Estimates, from a fitted model

compound | ML-estimated electrical resistivity [μΩ cm]
Rh4Yb3, 46
SrSb2, 110
SbP, 80
Ti2Al0.26Ga0.74Au, 80
Tm(PtGe)2, 57
Ca0.03Zr0.97H1.96 (I4/mmm), 39
ZrPdRh, 57
Mo2Al (Pnnm), 52
SrMn0.94Cu0.06Sb2, 100
LaCrVO, 290
Lu0.85Er0.15C0.994, 80
Eu2Ge3Ir, 280
LuGePd, 65
Ce2AlB2, 80
Ni2Sn5Au6, 25
Sr0.24Ca0.76RuO3, 240
KRe2O6, 57
Ni2C, 36
Zr4AlN3 (P63/mmc), 120
Na1.764Cu0.036W6O6 (P63/m), 120
CaSm3Ni11Ge11, 51
Ca3O (P63/mcm), 17
Hf3GeCl2, 100
DyNi4Au, 36
Nb4PdC3, 59
TbAlAg2, 34
Si2ZrSn, 31
NaV2Te4, 541
Ce4Rh2O (Fd-3m), 190
Na1.8Mo5.99Ti0.01Se6, 120
SiPd3Se, 68
ZrB6, 30